Read every value below as a machine-learned estimate of what the stated method would give, not as a calculation or measurement. Some random noise has been added.

The ML-estimated r2SCAN value of the relaxed film-substrate work of separation for an interface holding Zr impurities at 1.1e15 cm⁻² between Ag(001) and Ta2B(101) (CuAl2 structure) (remark: not checked against measurements) is about 2.3 J/m².
System: interstitial Zr and the Fe-on-Ge substitution side by side in SiGe, ordered as zinc blende (the real alloy is random); functional: ML-estimated HSE06; binding energy (cost of moving the two defects far apart, all species neutral): 2.2 eV.
As for an overlayer of Na(110) on B-ended TiB2(0001) (aluminium diboride structure) with 1.4e15 atoms/cm² of O at the buried interface (remark: not checked against measurements), the interfacial work of separation with ML-estimated r2SCAN comes out at 2.9 J/m².
The ML-estimated HSE06 defect-pair binding energy for the first-neighbour pair formed by the Ga vacancy and the Si-on-Ga substitution in crystalline InGaZnO4, with Ga and Zn ordered in rows (remark: all defects neutral) is 2.88 eV.
Next is the W(110)/V2C(111) (ζ-Fe2N structure) stack with a sheet density of 1.1e15 H atoms per cm² between the layers (remark: this method has passed no lab check, and failed one on pairs that react), where ML-estimated r2SCAN+rVV10 puts the work of adhesion (energy per area to part the interface into relaxed surfaces, leaving the impurity where the energy is lower) at about 3.2 J/m².
The value we adopt for the ML-estimated r2SCAN best-site segregation energy (interface minus semiconductor interior) of interstitial Fe at the interface of Cd (hcp) on Si(110) (remark: an idealized interface) is -0.8 eV.
The entry for the Cl_i defect at the plane of contact between Zr5Si3 and Ge(110) (remark: an idealized interface) records the ML-estimated r2SCAN segregation energy (best interface site versus semiconductor bulk, negative values favour pile-up) as about -3.93 eV.
